{"compound": "Y", "space_group": "P6₃/mmc", "system": "single phosphorus impurity atom", "method": "ML-r2SCAN", "solution energy relative to the elemental solute [eV]": -2.15}
{"compound": "NaBaTa₃Co₃", "space_group": "P4/mmm", "method": "ML-r2SCAN", "ΔE_f [eV/atom]": 0.09}
{"compound": "amorphous Si94Ca6 oxynitride with 12% N", "method": "ML-r2SCAN", "remark": "a learned potential made the glass", "DC dielectric constant": 4.88}
{"compound": "body-centered cubic Nb", "system": "single tungsten impurity atom", "method": "ML-r2SCAN", "solution energy relative to the elemental solute [eV]": -0.05}
{"compound": "Zn₃In₃Ga₆Co₂Cu₁₂Ni₈", "space_group": "P-6m2", "method": "ML-r2SCAN", "estimated E_gap [eV]": 0.00}
{"compound": "PH₁₅C₂₀S₂O", "space_group": "P1", "system": "(001) surface, from the bulk band edges", "method": "ML-HSE06", "E_vac − E_VBM [eV]": 5.44}
{"compound": "film of cubic GeTe(111) on trigonal Ta₂C(0001)", "method": "ML-r²SCAN+rVV10", "remark": "this method failed a lab check", "W_sep [J m-2]": 2.87}
{"compound": "LiBrCl₂", "space_group": "R-3m", "method": "ML-r²SCAN+rVV10", "electron band mass [m0]": 0.64}
{"compound": "ZrGaGe", "space_group": "Cmcm", "system": "(111) surface", "method": "an ML model of the study of adsorption in HSE06 (starting from r²SCAN's structures)", "adsorption energy E_ads of H at the HSE06 level [eV]": -0.20}
{"compound": "amorphous Nb0.6Sc0.4O2.1 on monolayer MoS2", "method": "ML-r²SCAN with hybrid band edges", "remark": "a learned potential made the glass; this method failed a lab check", "barrier height for electrons going from MoS₂ to Nb₀.₆Sc₀.₄O₂.₁ [eV]": 1.00}
{"compound": "monoclinic ZnAs₂(100) deposited on monoclinic GdTaO₄(001)", "method": "ML-r²SCAN+rVV10 with HSE06 band edges", "remark": "4f levels left out", "barrier height for holes going from ZnAs₂ to GdTaO₄ [eV]": 4.23}
{"compound": "In₀.₈₇₅Al₀.₁₂₅P/In₀.₆₂₅Ga₀.₃₇₅As heterojunction grown on InAs(001)", "method": "ML-HSE06 with spin–orbit coupling", "remark": "this method failed a lab check", "barrier height for holes going from In₀.₈₇₅Al₀.₁₂₅P to In₀.₆₂₅Ga₀.₃₇₅As [eV]": -0.37}